Properties predicted by machine learning for materials that may not exist.

Calculations on the orthorhombic Pd3B(110)/rhombohedral AgScO2(01-12) interface with ML-r2SCAN+rVV10 yield a d_min (film–substrate) of 1.8 Å. Calculations on R-3m Cs2O(0001) on Pn-3m SiC2N4(100), fit 2 with ML-r2SCAN+rVV10 yield a d_min (film–substrate) of 3.1 Å. Calculations on the hexagonal C(0001)/orthorhombic InPO4(010) interface with ML-r2SCAN+rVV10 yield a d_min (film–substrate) of 3.0 Å. With ML-r2SCAN+rVV10, we obtain for the hexagonal Tc(10-11)/hexagonal SrAgP(10-14) interface a d_min (film–substrate) of 2.4 Å.